Task: estimate the ML-r2SCAN result for Sc2Ag2Ge in C2/c.
Answer: B/G 3.1

Task: estimate the ML-r2SCAN result for cubic CaPd2Cd in No. 225.
Answer: interband part of Im ε(ω) at a photon energy of 0.5 eV 56

Task: estimate the ML-r²SCAN and r²SCAN+rVV10 result for orthorhombic Ca2CdAs2 in No. 36.
Answer: highest polar LO phonon frequency 254 cm^-1

Task: estimate the ML-r²SCAN+rVV10 result for a trigonal Ba6Ge5S16(0001) slab in No. 165.
Answer: predicted surface gap 2.4 eV

Q: What does ML-r2SCAN give for triclinic Hf6In3Co3TcRu in No. 2?
A: The reflectance at a wavelength of 550 nm is 50 %.

Task: estimate the ML-r²SCAN+U result for MgLaBiFeO6 in Pc.
Answer: second-order elastic constant C11 236 GPa

Task: estimate the ML-HSE06 result for monoclinic ordered Sn0.25Si0.75S2 in No. 4.
Answer: predicted lowest direct bandgap 2.9 eV

Q: What does ML-r2SCAN give for MnNi6Sb in Fm-3m?
A: The net magnetization is 0.77 T.

Task: estimate the ML-r2SCAN result for hexagonal Ti3MnPd2Tl3 in No. 189.
Answer: Curie–Weiss temperature 226 K

Q: What does ML-r2SCAN give for orthorhombic Re3AlN4 in No. 47?
A: The isochoric specific heat capacity (298 K) is 0.22 J g⁻¹ K⁻¹.

Q: What does ML-r²SCAN+rVV10 give for monoclinic Ag2CdGeTeSe3 in No. 8?
A: The zero-point vibrational energy (ZPVE) is 23 meV/atom.

Task: estimate the ML-r²SCAN+rVV10 result for cubic RbBr (rubidium bromide) in No. 225.
Answer: Young modulus 19 GPa